Cu2ZnGeS4 (space group I-4), N on S's site, in the growth that favours it most | ML-r2SCAN with HSE06 band edges (remark: further charges may be stable) | defect formation energy with E<sub>F</sub> halfway between the VBM and CBM: 2.13 eV
ZnInGaON2 (space group Cc), In vacancy, in the growth that favours it most | ML-r2SCAN with HSE06 band edges (remark: further charges may be stable) | defect formation energy with E<sub>F</sub> halfway between the VBM and CBM: 5.41 eV
Hg<sub>2</sub>Hf<sub>7</sub>O<sub>16</sub> (space group R-3), Hf self-interstitial, in the growth environment that most promotes this defect | ML-r2SCAN with HSE06 band edges (remark: further charges may be stable) | defect formation energy with E<sub>F</sub> halfway between the VBM and CBM: 4.10 eV
Bi<sub>7</sub>Si<sub>8</sub>BO<sub>28</sub> (space group C2), Be-on-B substitution, in the growth environment that most promotes this defect | ML-r2SCAN with HSE06 band edges (remark: further charges may be stable) | defect formation energy with E<sub>F</sub> halfway between the VBM and CBM: -0.45 eV
HfSe<sub>2</sub> (space group P-3m1), Hf self-interstitial, in the growth environment that most promotes this defect | ML-r2SCAN+rVV10 with HSE06 band edges (remark: further charges may be stable) | defect formation energy with E<sub>F</sub> halfway between the VBM and CBM: -1.09 eV
MgZrO<sub>3</sub> (space group Cmcm), Cl-on-O substitution, in the growth environment that most promotes this defect | ML-r2SCAN with HSE06 band edges (remark: further charges may be stable) | defect formation energy with E<sub>F</sub> halfway between the VBM and CBM: 0.48 eV
In<sub>2</sub>SnS<sub>4</sub> (space group Cmcm), missing In atom, in the growth environment that most promotes this defect | ML-r2SCAN+rVV10 with HSE06 band edges (remark: further charges may be stable) | defect formation energy with E<sub>F</sub> halfway between the VBM and CBM: 1.00 eV
As (space group R-3), Ge on As's site, in the growth that favours it most | ML-r2SCAN+rVV10 with HSE06 band edges (remark: further charges may be stable) | defect formation energy with E<sub>F</sub> halfway between the VBM and CBM: 0.47 eV
ordered Ga<sub>0.875</sub>Al<sub>0.125</sub>N (space group Cm), B-on-N substitution, in the growth environment that most promotes this defect | ML-r2SCAN with HSE06 band edges (remark: further charges may be stable) | defect formation energy with E<sub>F</sub> halfway between the VBM and CBM: 4.88 eV
V<sub>2</sub>MoO<sub>8</sub> (space group P1), vanadium-on-Mo antisite, in the growth environment that most promotes this defect | ML-r2SCAN with HSE06 band edges (remark: further charges may be stable) | defect formation energy with E<sub>F</sub> halfway between the VBM and CBM: 1.38 eV
Bi<sub>3</sub>SbTe<sub>6</sub> (space group P2<sub>1</sub>/m), H interstitial | an ML model of the study of a defect (r2SCAN+rVV10, against HSE06's band edges) (remark: further charges may be stable) | energy of formation of the defect with the Fermi energy at the gap centre, in the growth limit that favours it: 1.28 eV
ordered Mg<sub>0.75</sub>Zn<sub>0.25</sub>O (space group Pm-3m), Al-on-Zn substitution, in the growth environment that most promotes this defect | ML-r2SCAN with HSE06 band edges (remark: further charges may be stable) | defect formation energy with E<sub>F</sub> halfway between the VBM and CBM: -0.17 eV
PtF<sub>4</sub> (space group Fdd2), Ag interstitial, in the growth environment that most promotes this defect | ML-r2SCAN with HSE06 band edges (remark: further charges may be stable) | defect formation energy with E<sub>F</sub> halfway between the VBM and CBM: 1.40 eV
Cu<sub>2</sub>CdGeTe<sub>2</sub>Se<sub>2</sub> (space group C2), N-on-Se substitution, in the growth environment that most promotes this defect | ML-r2SCAN+rVV10 with HSE06 band edges (remark: further charges may be stable) | defect formation energy with E<sub>F</sub> halfway between the VBM and CBM: 2.51 eV
FeAl<sub>2</sub>Sb<sub>3</sub> (space group P3m1), missing Sb atom, in the growth environment that most promotes this defect | ML-r2SCAN+rVV10 with HSE06 band edges (remark: further charges may be stable) | defect formation energy with E<sub>F</sub> halfway between the VBM and CBM: 2.45 eV
BaS<sub>2</sub> (space group C2/c), Cl-on-S substitution, in the growth environment that most promotes this defect | ML-r2SCAN+rVV10 with HSE06 band edges (remark: further charges may be stable) | defect formation energy with E<sub>F</sub> halfway between the VBM and CBM: 1.30 eV
CaGa<sub>2</sub>S<sub>4</sub> (space group Fddd), N interstitial, in the growth environment that most promotes this defect | ML-r2SCAN with HSE06 band edges (remark: further charges may be stable) | defect formation energy with E<sub>F</sub> halfway between the VBM and CBM: 3.29 eV
Zn2SeS (space group P-4m2), P on S's site | an ML model of the study of a defect (r2SCAN, against HSE06's band edges, with one trapped carrier's self-interaction removed) (remark: further charges may be stable) | energy of formation of the defect with the Fermi energy at the gap centre, in the growth limit that favours it: 0.43 eV
BaSeO<sub>3</sub> (space group Pm), K-on-Ba substitution, in the growth environment that most promotes this defect | ML-r2SCAN with HSE06 band edges (remark: further charges may be stable) | defect formation energy with E<sub>F</sub> halfway between the VBM and CBM: -0.49 eV
BaNb2O4 (space group Pbcm), C on O's site, in the growth that favours it most | ML-r2SCAN with HSE06 band edges (remark: further charges may be stable) | defect formation energy with E<sub>F</sub> halfway between the VBM and CBM: 2.04 eV
Li6CaTe4 (space group P42/nmc), interstitial H | an ML model of the study of a defect (r2SCAN, against HSE06's band edges) (remark: further charges may be stable) | energy of formation of the defect with the Fermi energy at the gap centre, in the growth limit that favours it: 1.75 eV
Sr3Si2As4 (space group C2/c), Si vacancy, in the growth that favours it most | ML-r2SCAN+rVV10 with HSE06 band edges (remark: further charges may be stable) | defect formation energy with E<sub>F</sub> halfway between the VBM and CBM: 1.87 eV
C8H14CaCl2N6O4 (space group P-1), Cl vacancy, in the growth that favours it most | ML-r2SCAN with HSE06 band edges (remark: further charges may be stable) | defect formation energy with E<sub>F</sub> halfway between the VBM and CBM: 1.05 eV
GeSiS4 (space group I-4), F on S's site, in the growth that favours it most | ML-r2SCAN with HSE06 band edges (remark: further charges may be stable) | defect formation energy with E<sub>F</sub> halfway between the VBM and CBM: 1.31 eV
Ag3AsS4 (space group Pmn21), interstitial H | an ML model of the study of a defect (r2SCAN, against HSE06's band edges) (remark: further charges may be stable) | energy of formation of the defect with the Fermi energy at the gap centre, in the growth limit that favours it: 1.13 eV
Cd<sub>5</sub>MgO<sub>6</sub> (space group C2/m), Cr interstitial | an ML model of the study of a defect (r2SCAN, against HSE06's band edges) (remark: further charges may be stable) | energy of formation of the defect with the Fermi energy at the gap centre, in the growth limit that favours it: -0.63 eV
C9H6Cl4N4O2 (space group P-1), Tm on N's site, in the growth that favours it most | ML-r2SCAN+rVV10 with HSE06 band edges (remark: further charges may be stable) | defect formation energy with E<sub>F</sub> halfway between the VBM and CBM: 4.69 eV
Sc2Ti2O7 (space group C2/m), Cr on Sc's site | an ML model of the study of a defect (r2SCAN, against HSE06's band edges) (remark: further charges may be stable) | energy of formation of the defect with the Fermi energy at the gap centre, in the growth limit that favours it: 0.49 eV
Cu2SiTe3 (space group Cc), Tb on Cu's site, in the growth that favours it most | ML-r2SCAN+rVV10 with HSE06 band edges (remark: further charges may be stable) | defect formation energy with E<sub>F</sub> halfway between the VBM and CBM: 3.06 eV
AgCuZnSnTe<sub>4</sub> (space group I-4), Li-on-Zn substitution, in the growth environment that most promotes this defect | ML-r2SCAN+rVV10 with HSE06 band edges (remark: further charges may be stable) | defect formation energy with E<sub>F</sub> halfway between the VBM and CBM: 0.15 eV
Zn<sub>3</sub>Bi<sub>2</sub>S<sub>6</sub> (space group F-43m), S-on-Zn antisite, in the growth environment that most promotes this defect | ML-r2SCAN+rVV10 with HSE06 band edges (remark: further charges may be stable) | defect formation energy with E<sub>F</sub> halfway between the VBM and CBM: 1.19 eV
AgCuAl2S4 (space group I-42m), B on Al's site, in the growth that favours it most | ML-r2SCAN with HSE06 band edges (remark: further charges may be stable) | defect formation energy with E<sub>F</sub> halfway between the VBM and CBM: 0.66 eV